ML-r²SCAN with HSE06 band edges predicts that an YPb3/Si(001) Schottky junction, with Sb segregated at the interface (remark: this method failed a lab check) has an n-type barrier height of 0.1 eV. ML-r²SCAN with HSE06 band edges predicts that WIr3 on 6H-SiC(000-1) (remark: this method failed a lab check) has an n-type barrier height of 0.9 eV. ML-r²SCAN with HSE06 band edges predicts that an Ag3Sb/Ge(001) Schottky junction (remark: this method failed a lab check) has an n-type barrier height of 0.6 eV. ML-r²SCAN with HSE06 band edges predicts that a ZrCu5/SiGe(110) Schottky junction (remark: this method failed a lab check) has an n-type barrier height of 0.5 eV. ML-r²SCAN with HSE06 band edges gives RhO2 on H-terminated diamond(001) (remark: this method failed a lab check) an n-type barrier height of 4.9 eV. ML-r²SCAN with HSE06 band edges gives Pd3B on InGaP2(001) (remark: this method failed a lab check) an n-type barrier height of 0.9 eV. ML-r²SCAN with HSE06 band edges gives Zr5Te4 on AlN(000-1) (remark: this method failed a lab check) an n-type barrier height of 2.1 eV. ML-r²SCAN with HSE06 band edges predicts that a CoSn2/N-terminated diamond(001) Schottky junction (remark: this method failed a lab check) has an n-type barrier height of 3.3 eV. ML-r²SCAN with HSE06 band edges predicts that Nb3Ga on AlAs(110) (remark: this method failed a lab check) has an n-type barrier height of 0.7 eV. ML-r²SCAN with HSE06 band edges gives ZrNi2Ga on Si(001), with segregated F (remark: this method failed a lab check) an n-type barrier height of 0.4 eV. ML-r²SCAN with HSE06 band edges predicts that a Ta5Si3/c-BN(001) Schottky junction (remark: this method failed a lab check) has an n-type barrier height of 3.1 eV. ML-r²SCAN with HSE06 band edges predicts that a PdCu/diamond(110) Schottky junction (remark: this method failed a lab check) has an n-type barrier height of 4.0 eV. ML-r²SCAN with HSE06 band edges predicts that an YAg/ZnO(0001) Schottky junction (remark: this method failed a lab check) has an n-type barrier height of -0.3 eV. ML-r²SCAN with HSE06 band edges gives a Sc2Pt/InGaAs2(001) Schottky junction (remark: this method failed a lab check) an n-type barrier height of -0.3 eV. ML-r²SCAN with HSE06 band edges predicts that a ScZn/InAlP2(110) Schottky junction (remark: this method failed a lab check) has an n-type barrier height of 0.8 eV. ML-r²SCAN with HSE06 band edges predicts that AuGa on α-Ga2O3(0001) (remark: this method failed a lab check) has an n-type barrier height of 1.0 eV. ML-r²SCAN with HSE06 band edges predicts that TiPt8 on AlGaN2(000-1) (remark: this method failed a lab check) has an n-type barrier height of 1.9 eV. ML-r²SCAN with HSE06 band edges predicts that MgCu2 on ZnTe(110) (remark: this method failed a lab check) has an n-type barrier height of 0.9 eV. ML-r²SCAN with HSE06 band edges gives a RhSb/Si(001) Schottky junction, with In segregated at the interface (remark: this method failed a lab check) an n-type barrier height of 0.6 eV. ML-r²SCAN with HSE06 band edges gives NbAu2 on β-Ga2O3(001) (remark: this method failed a lab check) an n-type barrier height of 0.2 eV. ML-r²SCAN with HSE06 band edges gives a VIr/Ga2AsP(001) Schottky junction (remark: this method failed a lab check) an n-type barrier height of 1.0 eV. ML-r²SCAN with HSE06 band edges predicts that VIr on diamond(001) (remark: this method failed a lab check) has an n-type barrier height of 4.1 eV. ML-r²SCAN with HSE06 band edges gives a RuGa/Si(001) Schottky junction (remark: this method failed a lab check) an n-type barrier height of 0.6 eV. ML-r²SCAN with HSE06 band edges gives a NbAu2/Si(110) Schottky junction (remark: this method failed a lab check) an n-type barrier height of 0.6 eV.